None of the values below was calculated or measured; each is a machine-learned estimate of what the named method would yield. Some random noise has been added.

The dopant segregation energy (best interface site relative to the semiconductor interior, negative if the interface is preferred) that ML-predicted r2SCAN assigns to the B interstitial at the junction of Y$_3$Si$_5$ and Ge (110) (remark: an idealized interface) is about -3.0 eV.
If you need the binding energy (positive if they attract) (between neutral defects) for Al replacing Si neighboring interstitial vanadium in zincblende SiGe (ordered alloy), ML-predicted HSE06 gives 1.26 eV.
For the relaxed work of separation of spinel-structured MgAl$_2$O$_4$ (001) coated with Ta (110), with N at an areal density of 7.7 nm^-2 at the boundary (remark: not checked against measurements), ML-predicted r2SCAN yields 0.8 J/m2.
The ML-predicted HSE06 result for the E_bind (neutral pair from neutral constituents, > 0 is attractive) of a substitutional N dopant next to a Fe interstitial defect in diamond cubic elemental silicon is about 1.92 eV.
For the W–Ru complex (W_Ge–Ru_Ge) in zinc-blende Si0.5Ge0.5 (an ordered alloy), the binding energy (positive if they attract) (between neutral defects) at the ML-predicted HSE06 level of theory is 0.4 eV.
